KEuAsO4 in P21/m, Y on Eu's site, in the growth that favours it most by ML-r2SCAN with HSE06 band edges (remark: further charges may be stable) => ΔHf (EF = E_VBM + Eg/2) 1.5 eV
rhombohedral RhF3(11-20)/monoclinic SrAl4O7(100) by ML-r2SCAN+rVV10 (remark: this method failed a lab check) => work of separation W_sep 1.8 J m-2
V12Rh3Si in Pmmm by ML-DFT (r2SCAN) => plasma energy ħω_p 2.6 eV
crystalline Hf3TiC4 on amorphous ZrO2 by ML-DFT (r2SCAN) (remark: a learned potential made the glass; this method failed a lab check) => gate electrode EWF 4.6 eV
NbPt in P2_1/m, No. 11 by ML-DFT (r2SCAN) => shear modulus 98 GPa
La3H10ClNO3 in P2_12_12_1, No. 19 by ML-hybrid DFT (HSE06) => predicted Eg 2.8 eV
NbInGaCu3Se7 in I-42m, No. 121 by ML-hybrid DFT (HSE06) => predicted Eg 1.5 eV
Ir2Mo3O12 in R-3c, No. 167 by ML-DFT (r2SCAN) => shear modulus 26 GPa
C4H8N2O3 in P21 by ML-r2SCAN+rVV10 => hole mass 8 mₑ
amorphous Al65Hf35 oxynitride with 50% N by ML-r2SCAN with HSE06's shift (remark: a learned potential made the glass; this method failed a lab check) => predicted Tauc gap 3.9 eV
SrCa3Zr2Pb2O12 in Cm, No. 8 by ML-hybrid DFT (HSE06) => optical dielectric constant 4.2
Ruddlesden-Popper SrHo2Al2O7 by ML-r2SCANh (remark: without LO-TO splitting) => top zone-centre optical mode 777 cm^-1
SrCa2P2 in P-3m1, No. 164, lanthanum atom occupying a calcium lattice site (La_Ca) by ML-r2SCAN+rVV10 with HSE06 band edges (remark: further charges may be stable) => charge-state transition level (+/0) referenced to the VBM 2.2 eV
Y8Hf3Zr9Mn4 in Cm, No. 8 by ML-DFT (r2SCAN) => formation enthalpy 0.1 eV atom⁻¹
BaAl2TeO6 in P-1, No. 2, (310) slab by ML-DFT (r2SCAN) => VBM depth below vacuum 5.7 eV
TiN(001) on Si2N2O(110) (sinoite structure) by ML-r2SCAN+rVV10 with HSE06 band edges => electron barrier height 3.7 eV
Pt host with K solute at T = 650 K by ML-DFT (r2SCAN) => GB segregation free energy -1.3 eV
La3CuIn in Cmcm, No. 63 by ML-r2SCAN+rVV10 => shear modulus 19 GPa
a-Si0.95Mg0.05O0.386N1.043 by ML-r2SCAN with HSE06's shift (remark: a learned potential made the glass; this method failed a lab check) => predicted Tauc gap 4.8 eV
Rb6Mn3Cl14 in P3, No. 143 by ML-r2SCAN+U => hole mass 21 mₑ
Hf2Cu3Ga4 in Cmce, No. 64 by ML-DFT (r2SCAN) => shear modulus 67 GPa
monolayer antimonene supported on Sn(100) by ML-r2SCAN+rVV10 => work per unit area to rigidly separate the interface 0.4 J m-2
Zr2Zn2Ni8Ge2Au in F-43m, No. 216 by ML-hybrid DFT (HSE06) => predicted Eg 0.0 eV
amorphous Co88Mg12 oxide by ML-r2SCAN with HSE06's shift (remark: a learned potential made the glass; this method failed a lab check) => predicted Tauc gap 3.6 eV
BaSnO3–LaxY1−xLuO3 (x = 0.5) heterointerface on a (001) PbZr0.5Sn0.5O3 substrate by an ML model of a dielectric-dependent hybrid with spin–orbit coupling (remark: this method failed a lab check) => valence-band offset (BaSnO3 minus La0.5Y0.5LuO3) -1.0 eV
K3AlP2 in Ibam by ML-r2SCAN+rVV10 => me* 0.27 mₑ
Ge2Si in P-1 by ML-DFT (r2SCAN) => shear modulus 57 GPa
tetragonal SnO2(100)/tetragonal InGaP2(112) [zincblende (110)] by ML-r2SCAN+rVV10 (remark: this method failed a lab check) => work of separation W_sep 1.1 J m-2
TaPt3–Si(111) interface by ML-DFT (r2SCAN) => areal energy density of the interface 0.2 J m-2
BeNi7Te8Pt8O48 in P1, No. 1, at 300 K by ML-DFT (r2SCAN) => isotopically pure κph 14 W/m·K
As3Ir2O12 in R-3, No. 148 by ML-DFT (r2SCAN) => formation enthalpy -1.0 eV atom⁻¹
Mo host with Li solute at T = 850 K by ML-DFT (r2SCAN) => GB segregation free energy -0.6 eV